These calculated values have been blurred a little, so none is exact

According to approximate HSE06, migration of the sulfur interstitial in wurtzite aluminium nitride (charge state 0) has a migration energy (E$_{m}$) for three-dimensional transport of 1.48 eV.
According to approximate r2SCAN, migration of the silver interstitial in zinc blende gallium monoarsenide (charge state +1) has a migration energy (E$_{m}$) for three-dimensional transport of 0.2 eV.
According to approximate r2SCAN, Cu migration by the interstitial mechanism in AlAs (space group F-43m) (zinc-blende, charge +1) has a migration energy (E$_{m}$) for three-dimensional transport of 0.53 eV.
At the approximate r2SCAN level, carbon-vacancy-assisted migration of carbon-site boron in rock salt titanium(IV) carbide shows a migration energy (E$_{m}$) for three-dimensional transport of 2.45 eV.
At the approximate HSE06 level, migration of the carbon interstitial in rutile tin(IV) oxide (charge state +4) shows a migration energy barrier along the [0 0 1] direction of 0.65 eV.
According to approximate r2SCAN, migration of the sulfur interstitial in 3C-carborundum (charge state +2) has a migration energy (E$_{m}$) for three-dimensional transport of 2.79 eV.
At the approximate r2SCAN level, Sb migration by the interstitial mechanism in CaF2 (space group Fm-3m) (fluorite-type, charge -1) (remark: The lowest form's or the saddle's largest moves, in the smaller cell and then in HSE06, add up to over 0.8 Å, so HSE06's value is less sure) shows a migration energy (E$_{m}$) for three-dimensional transport of 1 eV.
According to approximate HSE06, Ge migration by the interstitial mechanism in Ga2O3 (space group C2/m) (β-phase, charge +4) (remark: In r2SCAN a form with the displaced host atom further from the guest, or the host further rearranged, lies up to 0.1 eV below the lowest compact form) has a migration energy barrier along the [0 0 1] direction of 0.86 eV.
According to approximate HSE06, migration of the tin interstitial in hexagonal boron nitride (charge state 0, unpaired electrons: 2) has an E$_{mig}$ within the (0 0 1) plane of 0.42 eV.
According to approximate r2SCAN, migration of the sodium interstitial in wurtzite gallium mononitride (charge state +1) has a migration energy barrier along the [0 0 1] direction of 2.51 eV.
According to approximate r2SCAN, platinum-vacancy-assisted migration of platinum-site copper in fcc platinum has a migration energy (E$_{m}$) for three-dimensional transport of 1.4 eV.
According to approximate r2SCAN, migration of the titanium interstitial in bulk 2H-tungsten(IV) selenide (charge state +1, unpaired electrons: 3) has an E$_{mig}$ within the (0 0 1) plane of 1 eV.
According to approximate r2SCAN, gallium-vacancy-assisted migration of gallium-site silicon in zinc blende gallium(III) antimonide (charge state -2) has a migration energy (E$_{m}$) for three-dimensional transport of 2.03 eV.
According to approximate r2SCAN, cobalt-vacancy-assisted migration of cobalt-site tin in hcp cobalt metal has a migration energy (E$_{m}$) for three-dimensional transport of 1.26 eV.
According to approximate r2SCAN, migration of the sodium interstitial in zircon-type ZrSiO$_{4}$ (charge state +1) has a migration energy barrier along the [0 0 1] direction of 0.06 eV.
According to approximate r2SCAN, oxygen-vacancy-assisted migration of oxygen-site sulfur in polar orthorhombic hafnium(IV) oxide (charge state 0) (remark: At the highest saddle the closed shell isn't the lowest electronic state) has a migration energy barrier along the [1 0 0] direction of 2.96 eV.
At the approximate HSE06 level, migration of the boron interstitial in tetragonal zirconium(IV) oxide (charge state +3) (remark: With this defect the whole of the smaller supercell can distort from the tetragonal structure, and fall in r2SCAN by 0.2 eV) shows an E$_{mig}$ within the (0 0 1) plane of 1.17 eV.
According to approximate HSE06, migration of the antimony interstitial in bixbyite diindium trioxide (charge state +5) (remark: In r2SCAN a form with the displaced host atom further from the guest, or the host further rearranged, lies up to 1.4 eV below the lowest compact form) has a migration energy (E$_{m}$) for three-dimensional transport of 1.52 eV.
According to approximate r2SCAN, tantalum-vacancy-assisted migration of tantalum-site titanium in WC-type tantalum(III) nitride has an E$_{mig}$ within the (0 0 1) plane of 3.51 eV.